# Learned estimates of DFT results for possibly hypothetical materials (not simulated directly)

When tetragonal TaMn$_{2}$Ge (P4/mmm) is calculated with ML-r²SCAN, the interband ε2 (3 eV) is 17.6.
We ran ML-r²SCAN on tetragonal Al$_{4}$Ni$_{5}$Mn (P4/mmm) and found that its interband ε2 (3 eV) is 10.2.
We ran ML-r2SCAN+rVV10 on monoclinic BiPbTl$_{3}$ (C2/m) and found that its interband ε2 (3 eV) is 11.3.
We ran ML-r²SCAN on hexagonal ordered Ba$_{0.5}$Sr$_{0.5}$In$_{3}$ (P-6m2) and found that its interband ε2 (3 eV) is 10.8.
When Er2Ir2O7 (Fd-3m) is calculated with ML-r²SCAN, the interband ε2 (3 eV) is 0.733.
When orthorhombic U$_{3}$CeO$_{8}$ (Cmmm) is calculated with ML-r2SCAN+U, the interband ε2 (3 eV) is 0.85.
We ran ML-r²SCAN on HfTi2GaC (P4/mmm) and found that its interband ε2 (3 eV) is 20.3.
When tetragonal CuAl$_{9}$Nb$_{2}$ (P4/mmm) is calculated with ML-r²SCAN, the interband ε2 (3 eV) is 25.4.
When LaCuAsP (Imm2) is calculated with ML-r²SCAN, the interband ε2 (3 eV) is 14.7.
We ran ML-r²SCAN on tetragonal Rh$_{2}$ZrGe$_{2}$ (I4/mmm) and found that its interband ε2 (3 eV) is 12.5.
We ran ML-r²SCAN on cubic WZrTiP (F-43m) and found that its interband ε2 (3 eV) is 18.7.
We ran ML-r²SCAN on RhFe2Ir2 (Cmcm) and found that its interband ε2 (3 eV) is 21.4.